ML-r²SCAN+rVV10 with HSE06 band edges predicts that cubic CdSe(110) on anti-Ruddlesden–Popper Ca₄Bi₂O(001) has a valence offset (film less substrate) of -1.7 eV.

ML-r²SCAN+rVV10 with HSE06 band edges predicts that tetragonal CdSnP₂(110) on cubic Y₂Ti₂O₇(110) has a valence offset (film less substrate) of 2.7 eV.